The following values are all machine-learning estimates of the named functional's results, rather than calculations or measurements. Some random noise has been added.

We consider a F interstitial neighboring substitutional S on the O site in cassiterite (SnO₂), for which the ML-HSE06 pairing energy (positive if bound) for neutral defects is about 0.98 eV.
Note that the ML-HSE06 binding energy (positive if they attract) (between neutral defects) for a defect pair of a Se-on-Te substitution and an interstitial Cu atom in cubic CdTe is 0.45 eV.
The table lists the ML-HSE06 binding energy (positive if they attract) (between neutral defects) for an O–Pt defect pair (O_Te–Pt_i) in zinc-blende CdTe as 0.8 eV.
The ML-HSE06 result for the binding energy of the complex (neutral defects, positive if bound) of an Au interstitial defect next to F replacing O in monoclinic Ga2O3 is about 1.5 eV.
